| formula | space group | case | functional | remark | result |
|---|---|---|---|---|---|
| C12H20AuN3Se | P-1, No. 2 | - | ML-r2SCAN | - | electronic permittivity by r2SCAN 3.0 |
| junction between β-Ga1.25Al0.75O3 and β-Al0.25In0.25Ga1.5O3 (substrate: β-In0.5Ga1.5O3(010)) | - | - | an ML model of a dielectric-dependent hybrid + spin-orbit coupling | this method failed a lab check | electron barrier from the first layer into the second -0.6 eV |
| LaTi gate on amorphous Al2O3, with 4.5 interfacial O atoms per nm² | - | - | ML-r2SCAN | a learned potential made the glass | unrelaxed work of separation 2.9 J/m² |
| Ca4Mg2VAsSe9 | Pca21 | (100) surface | ML-r2SCAN | - | ionization energy 4.8 eV |
| Bi2B4W3O18 | P21, No. 4 | Be substitutional on B (Be_B) | ML-r2SCAN with HSE06 band edges | further charges may be stable | transition level above valence band (0/-1) 0.7 eV |
| glassy Zn0.46Si0.44La0.1O1.49 | - | - | ML-r2SCAN+rVV10 | a learned potential made the glass | density 4.1 g/cm³ |
| monolayer PbI2 on PtTe2 | - | - | ML-r2SCAN+rVV10 with HSE06 band edges | this method failed a lab check | electron barrier 0.1 eV |
| silicon oxide phosphate | R-3, No. 148 | In substitutional on Si (In_Si), under the most favorable growth conditions for the defect | ML-r2SCAN with HSE06 band edges | further charges may be stable | formation energy with Fermi level in mid gap 0.8 eV |